Approximate values from a learned model for known or invented materials (not calculations).

Formula & Symmetry & System & Method & Result \\
\hline
BaVTeO6 & P-31c & at 300 K & ML-r2SCAN+U & phonon thermal conductivity of the isotopically pure crystal 3.5 W m-1 K-1 \\
ZnSiSbAs & Cc & 300 K & ML-r2SCAN+rVV10 & phonon thermal conductivity of the isotopically pure crystal 17.8 W m-1 K-1 \\
Hf$_{3}$Gd$_{4}$O$_{12}$ & P2$_{1}$3 & 300 K & ML-r²SCAN & phonon thermal conductivity of the isotopically pure crystal 2.07 W m-1 K-1 \\
InCdPSe & R3m & - & ML-r2SCAN+rVV10 & direction-averaged phonon thermal conductivity of the isotopically pure crystal at room temperature from the Boltzmann transport equation with r2SCAN 10.9 W m-1 K-1 \\
InGdSr$_{2}$Se$_{5}$ & Cmc2$_{1}$ & - & ML-r2SCAN+rVV10 & direction-averaged phonon thermal conductivity of the isotopically pure crystal at room temperature from the Boltzmann transport equation with r2SCAN 1.40 W m-1 K-1 \\
Mg$_{2}$SiSe$_{4}$ & I$\bar{4}$ & temperature: 300 & ML-r²SCAN & direction-averaged phonon thermal conductivity of the isotopically pure crystal at room temperature from the Boltzmann transport equation with r2SCAN 5.8 W m-1 K-1 \\
Li4Ba3Ge2N6 & C2/m & at 300 K & ML-r²SCAN & phonon thermal conductivity of the isotopically pure crystal 2.08 W m-1 K-1 \\
AgGa$_{2}$InMgSe$_{5}$ & C222$_{1}$ & temperature: 300 & ML-r²SCAN & direction-averaged phonon thermal conductivity of the isotopically pure crystal at room temperature from the Boltzmann transport equation with r2SCAN 1.18 W m-1 K-1 \\
WCuO$_{3}$ & P2/c & 300 K & ML-r²SCAN & phonon thermal conductivity of the isotopically pure crystal 2.51 W m-1 K-1 \\
CdInNiSbS3 & Pmn21 & temperature: 300 & ML-r²SCAN & direction-averaged phonon thermal conductivity of the isotopically pure crystal at room temperature from the Boltzmann transport equation with r2SCAN 2.70 W m-1 K-1 \\
Ca$_{3}$Si$_{2}$S$_{4}$ & C2/m & 300 K & ML-r²SCAN & phonon thermal conductivity of the isotopically pure crystal 5.8 W m-1 K-1 \\
NiCuNd$_{4}$O$_{8}$ & C2/m & 300 K & ML-r2SCAN+U & phonon thermal conductivity of the isotopically pure crystal 3.3 W m-1 K-1 \\
KCs$_{3}$Po$_{2}$O$_{6}$ & P$\bar{3}$m1 & 300 K & ML-r²SCAN & phonon thermal conductivity of the isotopically pure crystal 0.90 W m-1 K-1 \\
PdAs$_{2}$O$_{6}$ & Pnnm & 300 K & ML-r2SCAN+U & phonon thermal conductivity of the isotopically pure crystal 19.6 W m-1 K-1 \\
AlHgTlF$_{6}$ & Imma & 300 K & ML-r²SCAN & phonon thermal conductivity of the isotopically pure crystal 0.93 W m-1 K-1 \\
AgY$_{2}$LiSe$_{4}$ & P312 & 300 K & ML-r²SCAN & phonon thermal conductivity of the isotopically pure crystal 0.94 W m-1 K-1 \\
PtLa$_{2}$O$_{5}$ & C2/c & - & ML-r²SCAN & direction-averaged phonon thermal conductivity of the isotopically pure crystal at room temperature from the Boltzmann transport equation with r2SCAN 3.7 W m-1 K-1 \\
Ca$_{15}$Li$_{12}$Ba$_{2}$Sb$_{13}$As$_{3}$ & P$\bar{4}$m2 & temperature: 300 & ML-r²SCAN & direction-averaged phonon thermal conductivity of the isotopically pure crystal at room temperature from the Boltzmann transport equation with r2SCAN 2.36 W m-1 K-1 \\
Al$_{4}$BiSb$_{3}$ & R3m & at 300 kelvin & ML-r²SCAN & phonon thermal conductivity of the isotopically pure crystal 29.5 W m-1 K-1 \\
BaPtSeO6 & P312 & at 300 K & ML-r²SCAN & phonon thermal conductivity of the isotopically pure crystal 8.9 W m-1 K-1 \\
Ti$_{2}$Sr$_{3}$Te$_{2}$O$_{13}$ & P$\bar{3}$m1 & 300 K & ML-r²SCAN & phonon thermal conductivity of the isotopically pure crystal 3.5 W m-1 K-1 \\
Ga$_{4}$Na$_{3}$KTe$_{6}$ & C2/m & 300 K & ML-r²SCAN & phonon thermal conductivity of the isotopically pure crystal 0.74 W m-1 K-1 \\
ScOBr & C2/m & temperature: 300 & ML-r2SCAN+rVV10 & direction-averaged phonon thermal conductivity of the isotopically pure crystal at room temperature from the Boltzmann transport equation with r2SCAN 5.4 W m-1 K-1 \\
PbIrCsH$_{6}$ & P3m1 & 300 K & ML-r²SCAN & phonon thermal conductivity of the isotopically pure crystal 2.16 W m-1 K-1 \\